Estimates, from a fitted model

ML-estimated hardness [GPa]
Be2.99Y0.01Sb2 is 2.46
Cu3Mo is 3.38
Ag0.87Ge0.13 is 2.44
Mg2.98Y0.02Sb1.5Bi0.5 is 0.61
Mg21Pd25 is 2.76
Mn6Cu3Ga2O18 (P21/c) is 9.5
GdSrGe is 2.35
Fe5Se4 is 2.57
Mn2MoB4 is 17.1
Zr2.76Ni2Sn0.24 is 8.6
Yb0.95Eu0.05 is 0.260
LuCr2Zr2 is 3.47
Nb0.3Cr2.7 (Fd-3m) is 9.0
Ti0.2V0.8C is 35.1
MoC (P-6m2) is 23.1
Ga0.2In0.8Se is 1.70
Ti1.056Fe1.779W0.06Mo0.105 is 10.4
ZrNbTaTiVC5 is 30.2
NdCoAu (P4/nmm) is 3.99
Ti0.26W0.74C is 27.8
InNiPd is 4.19
Hf3C2 is 12.8
Br6Pr is 0.58
Ni2Co0.6Cu0.4Si (F-43m) is 5.2